Neural-network predictions for possibly hypothetical materials (not calculations).

With an ML model of a dielectric-dependent hybrid+SOC, we obtain for the β-Al₀.₇₅Ga₁.₂₅O₃–β-Al₁.₂₅In₀.₂₅Ga₀.₅O₃ heterointerface on β-Al₀.₅Ga₁.₅O₃(001) (remark: this method failed a lab check) a VBM of β-Al₀.₇₅Ga₁.₂₅O₃ relative to β-Al₁.₂₅In₀.₂₅Ga₀.₅O₃ of 0.1 eV.
With an ML model of a dielectric-dependent hybrid+SOC, we obtain for the LaScO₃–Ca₀.₅Pb₀.₅SnO₃ heterointerface on KSbO₃(001) (remark: this method failed a lab check) a VBM of LaScO₃ relative to Ca₀.₅Pb₀.₅SnO₃ of -0.7 eV.
Calculations on the β-Al₀.₇₅Ga₁.₂₅O₃–β-Al₁.₅In₀.₂₅Ga₀.₂₅O₃ heterointerface on β-Al₀.₂₅Ga₁.₇₅O₃(2̄01) with an ML model of a dielectric-dependent hybrid+SOC (remark: this method failed a lab check) yield a VBM of β-Al₀.₇₅Ga₁.₂₅O₃ relative to β-Al₁.₅In₀.₂₅Ga₀.₂₅O₃ of 0.1 eV.
With an ML model of a dielectric-dependent hybrid+SOC, we obtain for β-Al0.5Ga1.5O3/β-Al1.25Ga0.75O3 on β-Al0.75Ga1.25O3(−201) (remark: this method failed a lab check) a VBM of β-Al₀.₅Ga₁.₅O₃ relative to β-Al₁.₂₅Ga₀.₇₅O₃ of 0.3 eV.
Calculations on the PbSnO₃–Ba₀.₅Sr₀.₅ZrO₃ heterointerface on BaSnO₃(001) with an ML model of a dielectric-dependent hybrid+SOC (remark: this method failed a lab check) yield a VBM of PbSnO₃ relative to Ba₀.₅Sr₀.₅ZrO₃ of 0.8 eV.
With an ML model of a dielectric-dependent hybrid+SOC, we obtain for the SrSn₀.₂₅Ti₀.₇₅O₃–PbTi₀.₇₅Ge₀.₂₅O₃ heterointerface on BiSc₀.₇₅Lu₀.₂₅O₃(001) (remark: this method failed a lab check) a VBM of SrSn₀.₂₅Ti₀.₇₅O₃ relative to PbTi₀.₇₅Ge₀.₂₅O₃ of -0.9 eV.
With an ML model of a dielectric-dependent hybrid+SOC, we obtain for the KTaO₃–NaNbO₃ heterointerface on Ba₀.₅Sr₀.₅Hf₀.₅Sn₀.₅O₃(001) (remark: this method failed a lab check) a VBM of KTaO₃ relative to NaNbO₃ of -0.2 eV.
With an ML model of a dielectric-dependent hybrid+SOC, we obtain for the β-Al₀.₂₅In₀.₂₅Ga₁.₅O₃–β-Al₁.₅In₀.₂₅Ga₀.₂₅O₃ heterointerface on β-Al₁.₅In₀.₂₅Ga₀.₂₅O₃(001) (remark: this method failed a lab check) a VBM of β-Al₀.₂₅In₀.₂₅Ga₁.₅O₃ relative to β-Al₁.₅In₀.₂₅Ga₀.₂₅O₃ of 0.3 eV.
Calculations on the LaScO₃–KTa₀.₅Sb₀.₅O₃ heterointerface on AgTaO₃(001) with an ML model of a dielectric-dependent hybrid+SOC (remark: this method failed a lab check) yield a VBM of LaScO₃ relative to KTa₀.₅Sb₀.₅O₃ of 0.6 eV.
With an ML model of a dielectric-dependent hybrid+SOC, we obtain for the LaAl₀.₂₅Sc₀.₇₅O₃–KTa₀.₂₅Nb₀.₇₅O₃ heterointerface on KNbO₃(001) (remark: this method failed a lab check) a VBM of LaAl₀.₂₅Sc₀.₇₅O₃ relative to KTa₀.₂₅Nb₀.₇₅O₃ of -0.1 eV.
With an ML model of a dielectric-dependent hybrid+SOC, we obtain for the K₀.₅Ag₀.₅SbO₃–Sr₀.₅Pb₀.₅SnO₃ heterointerface on BaTiO₃(001) (remark: this method failed a lab check) a VBM of K₀.₅Ag₀.₅SbO₃ relative to Sr₀.₅Pb₀.₅SnO₃ of -0.1 eV.
Calculations on PbSn0.75Ti0.25O3/KTa0.5Nb0.5O3 on SrZr0.25Sn0.75O3(001) with an ML model of a dielectric-dependent hybrid+SOC (remark: this method failed a lab check) yield a VBM of PbSn₀.₇₅Ti₀.₂₅O₃ relative to KTa₀.₅Nb₀.₅O₃ of 0.5 eV.
Calculations on the β-Al₀.₅In₀.₅GaO₃–β-Al₀.₅In₀.₂₅Ga₁.₂₅O₃ heterointerface on β-Al₀.₅In₀.₂₅Ga₁.₂₅O₃(010) with an ML model of a dielectric-dependent hybrid+SOC (remark: this method failed a lab check) yield a VBM of β-Al₀.₅In₀.₅GaO₃ relative to β-Al₀.₅In₀.₂₅Ga₁.₂₅O₃ of 0.1 eV.
With an ML model of a dielectric-dependent hybrid+SOC, we obtain for the PbSnO₃–BaTiO₃ heterointerface on SrSnO₃(001) (remark: this method failed a lab check) a VBM of PbSnO₃ relative to BaTiO₃ of 0.3 eV.
Calculations on β-Al0.75In0.25GaO3/β-Al0.25In0.5Ga1.25O3 on β-Ga2O3(001) with an ML model of a dielectric-dependent hybrid+SOC (remark: this method failed a lab check) yield a VBM of β-Al₀.₇₅In₀.₂₅GaO₃ relative to β-Al₀.₂₅In₀.₅Ga₁.₂₅O₃ of -0.2 eV.
Calculations on the Ba₀.₅Pb₀.₅HfO₃–BaTiO₃ heterointerface on BiIn₀.₇₅Lu₀.₂₅O₃(001) with an ML model of a dielectric-dependent hybrid+SOC (remark: this method failed a lab check) yield a VBM of Ba₀.₅Pb₀.₅HfO₃ relative to BaTiO₃ of 0.1 eV.